formula  theory  interface energy [J/m²]
Ru2P/Ga2AsSb (110) Schottky junction  ML-r²SCAN  0.72
V3Pd/InAlAs2 (110) Schottky junction  ML-r²SCAN  0.74